ML-r2SCAN meta-GGA predicts that a LaTe/SiGe (001) Schottky junction has an interface energy of 0.50 J/m². an ML model of a dielectric-dependent hybrid with spin–orbit coupling gives a β-Al₁.₅In₀.₂₅Ga₀.₂₅O₃/β-Al₁.₂₅Ga₀.₇₅O₃ heterostructure on a (010) β-Al₀.₅Ga₁.₅O₃ substrate (remark: this method failed a lab check) a hole barrier from the first layer into the second of -0.13 eV. ML-r2SCAN meta-GGA gives Pb₂CuNb₃O₁₀ (I4₁/amd) a formation energy of -2.27 eV/atom. ML-r2SCAN meta-GGA gives V_{O}⁰ in P₂O₅ (C2/c) (O-rich) a formation energy of 3.73 eV. ML-r2SCAN meta-GGA gives the interchange of one La atom and one Tl atom in LaRhTl₃ (Pm3̄n) (charge: 0) an energy to exchange two nearby atoms of 0.91 eV. ML-r2SCAN+rVV10 predicts that MnF₂·2H₂O (C2/m) has an electron effective mass of 0.52 m_e. ML-r2SCAN meta-GGA predicts that CaCoAsO6 (P-31c) has a bulk modulus of 133 GPa. ML-r2SCAN meta-GGA gives the (112) Ag₃In(VO₄)₂ surface (C2/m) (from the bulk band edges) an ionization potential of 6.46 eV.